Neural-network predictions for possibly hypothetical materials (not simulated directly)

The (110) surface of B8 O14 Sn1 (space group C2/m, No. 12) was studied in an ML model of the study of adsorption in HSE06+D4 (starting from r2SCAN's structures), where its HSE06-D4 adsorption energy of NH3 equals -1.46 eV.